Estimated by a model fitted to DFT

estimated r2SCAN+rVV10 run on Fm3̄m CoSi₂ (110)/Immm K₂PtS₂ (001) interface (remark: this method failed a lab check: work of separation) finished: work of separation = 0.51 J/m²
estimated r2SCAN+rVV10 run on Cr (110) on CdF₂ (111) (fluorite structure) (remark: this method failed a lab check: a work of adhesion's change between two substrates) finished: work of separation = 1.74 J/m²